## Ti4Ni3Ru2 in No. 12
ML-r2SCAN meta-GGA results
maximum Drude plasma frequency: 3.19 eV

## BaZrTeO6 in P312
ML-HSE06 hybrid DFT results
below-bandgap Fresnel reflectance: 0.082

## Ba2Ca4Ge3As6 in No. 186
ML-r2SCAN meta-GGA results
energy spacing of the two uppermost valence bands: 0.036 eV

## TaNi2Pt8 in P21/c
ML-r2SCAN meta-GGA results
cohesive energy per atom: 6.03 eV atom⁻¹

## TiGeSb in No. 216
ML-r2SCAN meta-GGA results
reflectance at 450 nm: 55.6 %

## PdSi3 in No. 63
ML-r2SCAN meta-GGA results
cohesive energy per atom: 4.57 eV atom⁻¹

## K2CuVSe2S2 in C2
ML-r2SCAN meta-GGA results
highest thickness-shear piezoelectric coupling K²: 3.2 %

## cesium iodate in No. 161
ML-r2SCAN meta-GGA results
phonon free energy Fph(1000 K): -370 meV atom⁻¹

## GdRhTe in No. 216
ML-HSE06 hybrid DFT results
estimated fundamental gap including spin–orbit effects: 0.74 eV

## HfIr in No. 221
ML-r2SCAN meta-GGA results
maximum phonon frequency: 165 cm-1

## Au2In2Sn in No. 63
ML-r2SCAN meta-GGA results
cohesive energy Ec including the spin-orbit interaction: 3.18 eV atom⁻¹

## rubidium tetraiodozincate in No. 4
ML-r2SCAN+rVV10 and r2SCAN results
maximum e33 over all directions: 0.20 C m⁻²